Neural-network predictions (not first-principles results):

With ML-DFT (r2SCAN), we obtain for monoclinic TlInP2H4O8 in No. 8 a rigidity modulus of 19.9 GPa.
With ML-DFT (r2SCAN), we obtain for Rh9Ir2Pd in P4/mmm a rigidity modulus of 161 GPa.